ML estimates for materials that may not exist (not calculations)

ML-r2SCAN meta-GGA run on HfSn/ZnO(000-1) interface finished: areal energy density of the interface = -3.3 J/m2
ML-r2SCAN meta-GGA run on Gd3Si5 on 3C-SiC(001) finished: areal energy density of the interface = 1.9 J/m2
ML-r2SCAN meta-GGA run on Mo3P/Si(100) interface finished: areal energy density of the interface = 1.2 J/m2
ML-r2SCAN meta-GGA run on WSi2/AlP(001) interface finished: areal energy density of the interface = 2.0 J/m2
ML-r2SCAN meta-GGA run on YRh2/AlAs(001) interface finished: areal energy density of the interface = 0.3 J/m2
ML-r2SCAN meta-GGA run on Hf2Ni/SiGe(100) interface finished: areal energy density of the interface = -0.1 J/m2
ML-r2SCAN meta-GGA run on TaS2/O-terminated diamond(100) interface finished: areal energy density of the interface = -1.8 J/m2
ML-r2SCAN meta-GGA run on WIr3 on ZnS(001) finished: areal energy density of the interface = 2.0 J/m2
ML-r2SCAN meta-GGA run on Mo3Si/6H-SiC(0001) interface finished: areal energy density of the interface = 2.3 J/m2
ML-r2SCAN meta-GGA run on AuCu3 on Si(110) finished: areal energy density of the interface = 0.8 J/m2
ML-r2SCAN meta-GGA run on Ti2In5 on Si(110), with segregated Bi finished: areal energy density of the interface = 0.9 J/m2
ML-r2SCAN meta-GGA run on TaRh3/6H-SiC(000-1) interface finished: areal energy density of the interface = 1.0 J/m2
ML-r2SCAN meta-GGA run on Rh2Si/InAlP2(110) interface finished: areal energy density of the interface = 0.7 J/m2
ML-r2SCAN meta-GGA run on Ti3Rh5/GaAs(100) interface finished: areal energy density of the interface = 0.9 J/m2
ML-r2SCAN meta-GGA run on NiSi/Ge(110) interface finished: areal energy density of the interface = 1.2 J/m2
ML-r2SCAN meta-GGA run on TiC/N-terminated diamond(100) interface finished: areal energy density of the interface = 2.1 J/m2
ML-r2SCAN meta-GGA run on Cr/AlGaN2(000-1) interface finished: areal energy density of the interface = 1.8 J/m2
ML-r2SCAN meta-GGA run on RhSb/ZnTe(110) interface finished: areal energy density of the interface = 0.9 J/m2
ML-r2SCAN meta-GGA run on Pd5B2/Ge(100) interface finished: areal energy density of the interface = 0.3 J/m2
ML-r2SCAN meta-GGA run on PdSi on BAs(001) finished: areal energy density of the interface = 0.8 J/m2
ML-r2SCAN meta-GGA run on Pt2Ga3/AlGaAs2(110) interface finished: areal energy density of the interface = 0.8 J/m2
ML-r2SCAN meta-GGA run on ScAl3/AlAs(001) interface finished: areal energy density of the interface = 0.7 J/m2
ML-r2SCAN meta-GGA run on MoNi4/Ge(100) interface finished: areal energy density of the interface = 0.4 J/m2
ML-r2SCAN meta-GGA run on YCu5/AlN(000-1) interface finished: areal energy density of the interface = 1.5 J/m2